## ZrIr2 on Si(111)
ML-r²SCAN with HSE06 band edges results
remark: this method failed a lab check
Schottky barrier Φn: 0.5 eV

## film of ScB2 on diamond(111)
ML-r²SCAN with HSE06 band edges results
remark: this method failed a lab check
Schottky barrier Φn: 4.4 eV

## film of TaRh3 on c-BN(110)
ML-r²SCAN with HSE06 band edges results
remark: this method failed a lab check
Schottky barrier Φn: 3.0 eV

## Nb3Au2 on GaN(10-10)
ML-r²SCAN with HSE06 band edges results
remark: this method failed a lab check
Schottky barrier Φn: 0.8 eV

## film of HfOs on GaN(10-10)
ML-r²SCAN with HSE06 band edges results
remark: this method failed a lab check
Schottky barrier Φn: 0.6 eV

## film of V3Pd on Cd2SeTe(001)
ML-r²SCAN with HSE06 band edges results
remark: this method failed a lab check
Schottky barrier Φn: 0.1 eV

## film of ZrAg on F-terminated diamond(001)
ML-r²SCAN with HSE06 band edges results
remark: this method failed a lab check
Schottky barrier Φn: 0.6 eV

## LaGe on AlGaN2(10-10)
ML-r²SCAN with HSE06 band edges results
remark: this method failed a lab check
Schottky barrier Φn: 1.8 eV

## film of ReB2 on BP(110)
ML-r²SCAN with HSE06 band edges results
remark: this method failed a lab check
Schottky barrier Φn: 1.2 eV

## film of BaSi6 on InAlAs2(110)
ML-r²SCAN with HSE06 band edges results
remark: this method failed a lab check
Schottky barrier Φn: 0.5 eV

## film of Er2Pt on GaAs(001)
ML-r²SCAN with HSE06 band edges results
remark: this method failed a lab check; 4f levels left out
Schottky barrier Φn: 0.2 eV

## film of Er3Si5 on c-BN(110)
ML-r²SCAN with HSE06 band edges results
remark: this method failed a lab check; 4f levels left out
Schottky barrier Φn: 2.6 eV